ErPd3Zn2 [P6_3/mmc]; ML-r²SCAN; mean interband ε″ (800–2500 nm): 39.0
V6Cd5Co6Pt7 [R-3m]; ML-r²SCAN; figure of merit ρλ along the optimal transport axis: 21.1 ×10⁻¹⁶ Ω m²
LiU2O4 [Fd-3m]; ML-r2SCAN+U; maximum local magnetic moment: 1.93 Bohr magnetons
ordered Ti2.5Zr2.5V [C2/m]; ML-r²SCAN; maximum spin moment within an atomic sphere: 2.06 Bohr magnetons
LaGa2Si2 [Pmm2]; ML-r²SCAN; interband ε2 at 3 eV: 19.5
KScO2 [C2/c], nitrogen replacing oxygen; ML-HSE (remark: further charges may be stable); donor ionization energy (1+/0): 4.35 eV
Hf3TaMn5SnPt12 [P2/m]; ML-r²SCAN; negative of the ratio of the real to the imaginary part of the permittivity at 633 nm: 0.00
K2Ba4MgIrO6F6 [I4/mmm]; ML-HSE; predicted direct gap Eg^dir: 1.78 eV
TiV3BRu4 [R3m]; ML-r²SCAN; reflectance at a wavelength of 550 nm: 63.1 %
BaTh2Ti11GaPt [I4/mmm]; ML-r²SCAN; lowest plasmon energy: 13.8 eV
ZnPd3O7 [R-3]; ML-r2SCAN with spin–orbit coupling; energy separation of the spin-split valence bands: 0.00 meV
AuCuSc2O4 [P-6m2]; ML-r2SCAN shifted to the HSE06 gap; nc(589 nm): 2.31